| formula | symmetry | functional | ωp [eV] |
|---|---|---|---|
| Li6Zn6SbAsPd10 | P-3m1 | ML-r2SCAN meta-GGA | 4.69 |
| Zr2Ga4Co6Pd5Rh3 | Amm2 | ML-r2SCAN meta-GGA | 2.84 |
| ordered Ga0.75Al0.25 | Imm2 | ML-r2SCAN meta-GGA | 9.77 |
| ScGa4Fe10Pd3W2 | P4/mbm | ML-r2SCAN meta-GGA | 2.36 |
| Ca4ZnMoIr | P-1 | ML-r2SCAN meta-GGA | 2.40 |
| Nb14MoIn | I4mm | ML-r2SCAN meta-GGA | 4.76 |
| Ca2Ir2B | Immm | ML-r2SCAN meta-GGA | 4.29 |
| PmFe12N6 | R-3m | ML-r2SCAN meta-GGA | 1.86 |
| Y2TiPt4Fe3 | P-4m2 | ML-r2SCAN meta-GGA | 2.65 |
| Ce2Sr3Si7 | P-62m | ML-r2SCAN meta-GGA | 1.72 |
| LaYPdGa | Amm2 | ML-r2SCAN meta-GGA | 2.93 |
| Sr2Al16Zn9Sn2 | R-3m | ML-r2SCAN meta-GGA | 4.86 |